Estimated by a model fitted to DFT

[estimated HSE06] β-Ga2O3, C on O's site next to interstitial O: energy lowering upon pairing, C_O(0) + O_i(0) → C_O–O_i(0) = 2.03 eV
[estimated HSE06] silicon, Cr_i-H_i complex: pair binding energy (Cr_i(+1) + H_i(-1) → Cr_i–H_i(0)) = 1.61 eV